{"formula": "MnGa2O4", "sg": "Fd-3m", "xc": "ML-HSE06 hybrid DFT", "maximum on-site magnetic moment [μB]": 4.2}
{"formula": "As2P", "sg": "C2/m, #12", "xc": "ML-HSEsol", "estimated E_g^dir [eV]": 1.50}
{"formula": "Ti5SrO11", "sg": "P2_1/c, #14", "xc": "ML-r²SCAN shifted to the HSE06 gap", "Abbe coefficient": 22.4}
{"formula": "SmO2H2Cl", "sg": "Pnma, #62", "case": "T = 300 K", "xc": "ML-r2SCAN meta-GGA", "thermal diffusivity of the lattice [mm²/s]": 1.80}
{"formula": "PdTi3Si2C", "sg": "Fd-3m, #227", "xc": "ML-r2SCAN meta-GGA", "CIELAB lightness L*": 75.7}
{"formula": "AgCuPd", "sg": "I23, #197", "xc": "ML-r2SCAN meta-GGA", "ε_2^inter(3 eV)": 9.1}
{"formula": "AsS", "sg": "Fm-3m, #225", "xc": "ML-r²SCAN+rVV10", "vib. free energy (600 K) [meV per atom]": -169}
{"formula": "BeMnMg4K2Se7", "sg": "Ibam, #72", "xc": "ML-r2SCAN meta-GGA", "molecular-field ordering temperature [K]": 228}